1. orthorhombic PaCl3 (#59), (110) surface plane: ML-r2SCAN+rVV10 valence band maximum below the vacuum level 4.19 eV
2. monoclinic Ba3In2(AsO4)4 (#14), (010) surface plane: ML-r²SCAN valence band maximum below the vacuum level 6.55 eV
3. orthorhombic ScSbTe3 (#62), (001) surface plane: ML-r2SCAN+D4 valence band maximum below the vacuum level 5.21 eV
4. K4RhIr3S8 (R-3m), (10-110) surface: ML-r²SCAN valence band maximum below the vacuum level 3.64 eV